# Estimates from a network trained on simulations

P-62m SrP(10-10) on R-3m Sr2NI(10-14), fit 2 | ML-r²SCAN+rVV10 | smallest cross-interface atomic separation: 2.60 Å
RuIr2Ge7 [I4/mmm] | ML-r²SCAN | degree of spin polarisation at the Fermi energy: 6 %
film of tetragonal Ca4As2O (101) on orthorhombic Te2SO7 (110) | ML-r²SCAN+rVV10 with HSE06 band edges | conduction band offset (Ca4As2O relative to Te2SO7): -0.19 eV
SrLaInPd [C222] | ML-r²SCAN | luminous transmittance of a 10 nm thick film: 34.4 %
InSn2Sb [Pmma] | ML-r²SCAN+rVV10 | ε″ (interband, 0.5 eV): 64
KNd3Te2 [C2/m] | ML-r²SCAN | cell volume per atom: 37.0 Å^3/atom
Cs3CaEu4Mo8O32 [P1] | ML-r²SCAN | absolute spin polarisation at the Fermi level: 97.0 %
Ba2MgAg7 [P-4m2] | ML-r²SCAN | E_form (SOC): -0.18 eV atom⁻¹
Re2AgAsF14 [R-3] | ML-r²SCAN shifted to the HSE06 gap | birefringence Δn at long wavelengths: 0.0253
Y3Al4Ag7Au3Se19 [C2221] | ML-r²SCAN+rVV10 | cell volume per atom: 24.4 Å^3/atom
Co2PdPt8 [C2/m] | ML-r²SCAN | AU: 0.61
ScRh2Sn2 [Pmmn] | ML-r²SCAN | bulk modulus: 132 GPa
cubic Pt (111) on rhombohedral RbDyS2 (0001) | ML-r²SCAN+rVV10 | smallest cross-interface atomic separation: 3.36 Å
Nd6Nb2Rh [Cm] | ML-r²SCAN | abs. cross section per particle volume (small sphere in water, 400–700 nm): 14.3 μm²/μm³
Mn4H3Ru [P-6m2] | ML-r²SCAN | absolute spin polarisation at the Fermi level: 0.9 %
Nb2Ni3P [P-3m1] | ML-r²SCAN | cohesive energy per atom: 5.56 eV atom⁻¹
Y2MgNSe2F [P21/m] | ML-r²SCAN+rVV10 | hole density-of-states effective mass: 1.69 m_e
Al4SnBi [C2/c] | ML-r²SCAN | ħω_p (intraband, unscreened): 6.58 eV
Mg2HgCdSe4 [I-42m], Te on Cd's site | ML-r²SCAN+rVV10 with HSE06 band edges (remark: further charges may be stable) | (+1/0) thermodynamic transition level below the conduction band edge: 1.08 eV
NbAl2Ga4Ni4Sn3 [C222] | ML-r²SCAN | spectral reflectance R(λ) at 450 nm: 52.4 %
VBi3O6 [P1] | ML-r²SCAN+U | net spin moment: 0.002 μB per atom
NaTaP2O7 [P21] | ML-r²SCAN+U and HSE06 | intensity of the strongest IR band: 1810 km/mol
NiZn2As2 [P-3m1] | ML-r²SCAN | F_vib including zero-point energy at 50 K: 25.7 meV per atom
IrV5Mo2 [I4/mmm] | ML-r²SCAN | average speed of sound: 3.67 km s⁻¹